Estimated by a model fitted to DFT

{"compound": "Fm-3m Li2O(111) on Aem2 Bi2TeO5(100)", "method": "estimated r²SCAN+rVV10", "ideal work of separation [J/m2]": 0.45}
{"compound": "Nb(111) [Im-3m]/FeCo(110) [Pm-3m]", "method": "estimated r²SCAN+rVV10", "ideal work of separation [J/m2]": 4.26}
{"compound": "LaFeO3(110) [Pnma]/AgScO2(0001) [R-3m]", "method": "estimated r²SCAN+rVV10", "ideal work of separation [J/m2]": 1.81}
{"compound": "P63/mmc Zn(0001) on P4132 Ta3Al2C(100)", "method": "estimated r²SCAN+rVV10", "ideal work of separation [J/m2]": 2.95}
{"compound": "C40-structured TaSi2(0001)/Sn(100) interface", "method": "estimated r²SCAN+rVV10", "remark": "this method has passed no lab check, and failed one on pairs that react", "ideal work of separation [J/m2]": 1.84}
{"compound": "TiIr3(110) [Pm-3m]/VIr3(100) [Pm-3m]", "method": "estimated r²SCAN+rVV10", "ideal work of separation [J/m2]": 6.01}
{"compound": "MoSi2(101) [I4/mmm]/Ta2Se(001) [P4/nmm]", "method": "estimated r²SCAN+rVV10", "ideal work of separation [J/m2]": 0.56}
{"compound": "NbAs2(20-1) [C2/m]/LuN(100) [Fm-3m]", "method": "estimated r²SCAN+rVV10", "remark": "this method failed a lab check: work of separation", "ideal work of separation [J/m2]": 1.31}
{"compound": "PdGa(111) [P2_13]/RhSi(111) [P2_13]", "method": "estimated r²SCAN+rVV10", "ideal work of separation [J/m2]": 3.87}
{"compound": "Cu2SnTe3(010) [Imm2]/BeS(110) [F-43m]", "method": "estimated r²SCAN+rVV10", "remark": "this method failed a lab check: work of separation", "ideal work of separation [J/m2]": 0.24}
{"compound": "Pnma NiSi(011) on R-3m RbNdS2(10-11)", "method": "estimated r²SCAN+rVV10", "remark": "this method failed a lab check: work of separation", "ideal work of separation [J/m2]": 0.93}
{"compound": "SrGd2O4(001) [Pnma]/YF3(010) [Pnma]", "method": "estimated r²SCAN+rVV10", "ideal work of separation [J/m2]": 1.23}
{"compound": "ScSe(100) [Fm-3m]/AgBr(100) [Fm-3m]", "method": "estimated r²SCAN+rVV10", "remark": "this method failed a lab check: work of separation", "ideal work of separation [J/m2]": 0.53}
{"compound": "MgH2(110) [P4_2/mnm]/YCuO2(11-22) [P6_3/mmc]", "method": "estimated r²SCAN+rVV10", "ideal work of separation [J/m2]": 1.12}
{"compound": "BaAg5(0001) [P6/mmm]/MgPd(100) [Pm-3m]", "method": "estimated r²SCAN+rVV10", "ideal work of separation [J/m2]": 2.43}
{"compound": "NbGe2(10-10) [P6_222]/KMgH3(110) [Pm-3m]", "method": "estimated r²SCAN+rVV10", "remark": "this method failed a lab check: work of separation", "ideal work of separation [J/m2]": 1.42}
{"compound": "Au(111) [Fm-3m]/AlF3(10-14) [R-3c]", "method": "estimated r²SCAN+rVV10", "remark": "this method failed a lab check: work of separation", "ideal work of separation [J/m2]": 0.34}
{"compound": "As2Te3(001) [C2/m]/GaP(100) [F-43m]", "method": "estimated r²SCAN+rVV10", "ideal work of separation [J/m2]": 0.63}
{"compound": "scheelite-structured BaWO4(101)/Ce(111) interface", "method": "estimated r²SCAN+rVV10", "remark": "this method failed a lab check: a work of adhesion's change between two substrates", "ideal work of separation [J/m2]": 0.84}
{"compound": "CuInSe2(110) [I-42d]/ZnSnP2(110) [I-42d]", "method": "estimated r²SCAN+rVV10", "ideal work of separation [J/m2]": 1.5}
{"compound": "rock salt-structured SrO(110)/Li(110) interface", "method": "estimated r²SCAN+rVV10", "remark": "this method failed a lab check: a work of adhesion's change between two substrates", "ideal work of separation [J/m2]": 1.45}
{"compound": "CaF2(110) [Fm-3m]/SbI3(01-12) [R-3]", "method": "estimated r²SCAN+rVV10", "ideal work of separation [J/m2]": 0.26}
{"compound": "MoP(10-10) [P-6m2]/Ti4O5(001) [I4/m]", "method": "estimated r²SCAN+rVV10", "ideal work of separation [J/m2]": 2.5}
{"compound": "Os(0001) [P6_3/mmc]/V5Si3(101) [I4/mcm]", "method": "estimated r²SCAN+rVV10", "ideal work of separation [J/m2]": 5.34}